We used a machine-learned model to estimate what the named method would give for every value below; these are not calculations or measurements. Some random noise has been added.

Property: E_bind (> 0 is attractive) for neutral pair from neutral constituents; system: a complex of the S interstitial and a Cd atom occupying a Ge lattice site (S_i–Cd_Ge) in zinc-blende SiGe (ordered arrangement of the alloy atoms); ML-estimated HSE06 hybrid DFT value: 1.2 eV.
When the (Hf_{Ge} + Auᵢ) complex in germanium (Ge) is treated with ML-estimated HSE06 hybrid DFT, the pair binding energy for neutral defects (> 0 is attractive) is 2.1 eV.
At the ML-estimated HSE06 hybrid DFT level, the pairing energy (neutral pair from neutral constituents, energy cost of separating the pair) for the Auᵢ–Sb_Si center in Si is 0.8 eV.
Within the ML-estimated HSE06 hybrid DFT approximation, the overall cluster binding energy (all species neutral, positive when more stable than the fully separated parts) for a single AlSV defect in diamond cubic Si (Fd-3m) takes the value about 4.0 eV.
Result for the Nb-H pair (Nb_Si–H_Si) in zincblende Si0.5Ge0.5 (ordered alloy), ML-estimated HSE06 hybrid DFT level, binding energy Eb (energy released on pairing) for neutral defects: 2.50 eV.
Note on a defect pair of a substitutional gold atom and interstitial hydrogen in α-germanium: binding energy E<sub>b</sub> (positive = bound) for neutral pair from neutral constituents with ML-estimated HSE06 hybrid DFT is about 1.1 eV.
ML-estimated HSE06 hybrid DFT puts the E_b (energy cost of separating the pair) for neutral defects for interstitial vanadium next to a substitutional C impurity at the Si site in zinc-blende SiGe (F-43m, long-range-ordered alloy) at about 0.8 eV.
The ML-estimated HSE06 hybrid DFT value of the binding energy of the complex for neutral pair from neutral constituents (energy released on pairing) for a pair made of a substitutional Ta dopant and the C interstitial in diamond cubic silicon (Fd$\bar{3}$m) is 3.07 eV.
For As on Ge's site next to W on Ge's site in zinc-blende SiGe (F-43m, an ordered alloy), the ML-estimated HSE06 hybrid DFT E_bind for neutral defects (isolated defects minus complex) is 1.36 eV.
For a complex of a Li substitutional and a Mn substitutional in diamond-cubic germanium, the ML-estimated HSE06 hybrid DFT binding energy of the complex (positive = bound) for neutral pair from neutral constituents is 1.21 eV.
Within the ML-estimated HSE06 hybrid DFT approximation, the E$_{bind}$ (neutral pair from neutral constituents, isolated defects minus complex) for rhenium replacing germanium adjacent to arsenic replacing silicon in zinc blende SiGe (ordered mixed crystal) takes the value 1.31 eV.
The ML-estimated HSE06 hybrid DFT value of the total binding energy (neutral cluster relative to all its separate neutral parts, positive if bound) for a dopant-vacancy complex of composition BeAs2V in diamond cubic Si (Fd-3m) is about 5.0 eV.
